ML estimates for known or invented materials (not first-principles results).

ML-r²SCAN+rVV10 run on Ga2MgTe4 [P-42m] finished: ΔE to next CB = 0.63 eV
ML-DFT (r2SCAN) run on WYO3N [P41] finished: ΔE to next CB = 0.03 eV
ML-r²SCAN+rVV10 run on In2CsBr3 [Pmc21] finished: ΔE to next CB = 0.14 eV
ML-DFT (r2SCAN) run on MgTaVO6 [P42nm] finished: ΔE to next CB = 0.03 eV